CuAlO2 [No. 166] was studied in ML-r²SCAN, where its electronic permittivity equals 5.19.
Within ML-r²SCAN, AuGe3Te4 [No. 38] is found to have a bulk modulus of 52 GPa.
Sr15Hf6Al15Tl2Pb3 [P1] was studied in ML-r²SCAN, where its phonon-limited resistivity at 300 K equals 146 μΩ cm.
Nd3Pt [No. 221] was studied in ML-r²SCAN, where its shear modulus equals 17.7 GPa.